- BeAsS₃ (C2/m): ML-r2SCAN + spin-orbit coupling linear-in-k valence-band spin-splitting parameter 0.000 eV Å
- Fe7Ge(BO3)6 (R-3): ML-r2SCAN + spin-orbit coupling linear-in-k valence-band spin-splitting parameter 0.000 eV Å
- TlIn7S9 (Pmmn): ML-r2SCAN + spin-orbit coupling linear-in-k valence-band spin-splitting parameter 0.000 eV Å
- K₂Rb₄CrIrF₁₂ (Fm-3m): ML-r2SCAN + spin-orbit coupling linear-in-k valence-band spin-splitting parameter 0.000 eV Å
- KSiS₃ (Cc): ML-r2SCAN + spin-orbit coupling linear-in-k valence-band spin-splitting parameter 0.055 eV Å
- C7H9BrN4O4S (P-1): ML-r2SCAN + spin-orbit coupling linear-in-k valence-band spin-splitting parameter 0.000 eV Å
- Na5InCl6 (C2/m): ML-r2SCAN + spin-orbit coupling linear-in-k valence-band spin-splitting parameter 0.000 eV Å
- LuAgS₂ (P2₁2₁2₁): ML-r2SCAN + spin-orbit coupling linear-in-k valence-band spin-splitting parameter 0.078 eV Å
- dilithium selenide (Fm-3m): ML-r2SCAN + spin-orbit coupling linear-in-k valence-band spin-splitting parameter 0.000 eV Å
- tellurium(VI) oxide (P4₂/nmc): ML-r2SCAN + spin-orbit coupling linear-in-k valence-band spin-splitting parameter 0.000 eV Å
- CsK₂BAs₂ (C2/c): ML-r2SCAN + spin-orbit coupling linear-in-k valence-band spin-splitting parameter 0.000 eV Å
- Sr₄SeS₃ (Pm-3m): ML-r2SCAN + spin-orbit coupling linear-in-k valence-band spin-splitting parameter 0.000 eV Å
- Li₄SnSe₄ (P1): ML-r2SCAN + spin-orbit coupling linear-in-k valence-band spin-splitting parameter 0.130 eV Å
- C₄H₁₆LaN₁₁O₃ (C2/c): ML-r2SCAN + spin-orbit coupling linear-in-k valence-band spin-splitting parameter 0.000 eV Å
- CsRbBeCl₄ (P2₁/m): ML-r2SCAN + spin-orbit coupling linear-in-k valence-band spin-splitting parameter 0.000 eV Å
- trilithium antimonide (P6/mmm): ML-r2SCAN + spin-orbit coupling linear-in-k valence-band spin-splitting parameter 0.000 eV Å
- K₂LiI₃ (Immm): ML-r2SCAN + spin-orbit coupling linear-in-k valence-band spin-splitting parameter 0.000 eV Å
- KTl2HF2 (P21/c): ML-r2SCAN + spin-orbit coupling linear-in-k valence-band spin-splitting parameter 0.000 eV Å
- Rb₂PdI₂Br₄ (I4/mmm): ML-r2SCAN + spin-orbit coupling linear-in-k valence-band spin-splitting parameter 0.000 eV Å
- Sm₄Er₂Te₃H₆S₃ (Pmm2): ML-r2SCAN + spin-orbit coupling linear-in-k valence-band spin-splitting parameter 0.158 eV Å
- Si₇H₁₀NO₅P (P-1): ML-r2SCAN + spin-orbit coupling linear-in-k valence-band spin-splitting parameter 0.000 eV Å
- Na₂Li₂BeGe₂RhN₁₀ (P-1): ML-r2SCAN + spin-orbit coupling linear-in-k valence-band spin-splitting parameter 0.000 eV Å
- EuAl2Te4 (I422): ML-r2SCAN + spin-orbit coupling linear-in-k valence-band spin-splitting parameter 0.103 eV Å
- Ga3AlS6 (P-1): ML-r2SCAN + spin-orbit coupling linear-in-k valence-band spin-splitting parameter 0.000 eV Å
- scandium sesquitelluride (R-3): ML-r2SCAN + spin-orbit coupling linear-in-k valence-band spin-splitting parameter 0.000 eV Å
- CaYS₄ (P4/nbm): ML-r2SCAN + spin-orbit coupling linear-in-k valence-band spin-splitting parameter 0.000 eV Å
- Tl₄USe₄ (C2/m): ML-r2SCAN + spin-orbit coupling linear-in-k valence-band spin-splitting parameter 0.000 eV Å
- Ca₆InN₅ (P6₃/mcm): ML-r2SCAN + spin-orbit coupling linear-in-k valence-band spin-splitting parameter 0.000 eV Å
- CsKAg₄Te₂Se (P4/nmm): ML-r2SCAN + spin-orbit coupling linear-in-k valence-band spin-splitting parameter 0.000 eV Å
- Cs₄U₃W₃O₂₀ (P1): ML-r2SCAN + spin-orbit coupling linear-in-k valence-band spin-splitting parameter 0.137 eV Å
- Cs2Al2O(PO4)2 (P-1): ML-r2SCAN + spin-orbit coupling linear-in-k valence-band spin-splitting parameter 0.000 eV Å
- Mg₇ZnCd₃As₈ (Amm2): ML-r2SCAN + spin-orbit coupling linear-in-k valence-band spin-splitting parameter 0.117 eV Å